# Output of a DFT surrogate for real and hypothetical materials (not calculations)

Compound, Space group, Method, m_h* [m_e]
K3RbTm4Hf4Se16, P-1, ML-r2SCAN+rVV10, 0.7
MgCu3TiO8, Cm, ML-r2SCAN+U, 5